Calculated results with some random noise added

Y_Hf–Si_Hf in ferroelectric orthorhombic hafnium oxide was studied in approximate hybrid DFT (HSE06) (remark: the host may rearrange around Si_Hf–Y_Hf(+1)), where its pair binding energy (Si_Hf[+] + Y_Hf[0] -> (Si_Hf-Y_Hf)[+], isolated defects minus complex) equals 0.4 eV.
V_O–v_O in cuprite cuprous oxide was studied in approximate hybrid DFT (HSE06), where its pair binding energy (v_O[0] + v_O[0] -> (v_O-v_O)[0], isolated defects minus complex) equals -0.03 eV.
O migration by the interstitial mechanism in GaP in F-43m (zinc-blende, charge 0) was studied in approximate DFT (r2SCAN), where its 3D migration barrier equals 2.48 eV.
Within approximate hybrid DFT (HSE06), Zr_Al–Ge_Al in α-alumina is found to have a pair binding energy (neutral defects, isolated defects minus complex) of 2.15 eV.
Within approximate hybrid DFT (HSE06), N on O's site next to a vacancy of Mg in MgO in Fm-3m (remark: N_O–v_Mg can rearrange into a lower defect) is found to have a pair binding energy (neutral defects, isolated defects minus complex) of 2.23 eV.
Within approximate hybrid DFT (HSE06), W_Hf–Al_Zr in monoclinic HZO (HfZrO4) in Pc (an ordered alloy) is found to have a pair binding energy (Al_Zr[−] + W_Hf[0] -> (Al_Zr-W_Hf)[−], isolated defects minus complex) of -0.23 eV.
V_Zn–Na_Zn in wurtzite zinc oxide in P63mc was studied in approximate hybrid DFT (HSE06) (remark: the host may rearrange around Na_Zn–v_Zn(0); a level of Na_Zn may be missing), where its pair binding energy (Na_Zn[−] + v_Zn[+] -> (Na_Zn-v_Zn)[0], isolated defects minus complex) equals 1.2 eV.
V_C–P_Si in 4H-silicon carbide in P63mc was studied in approximate hybrid DFT (HSE06), where its (3+/2+) charge transition level above the VBM equals 0.76 eV.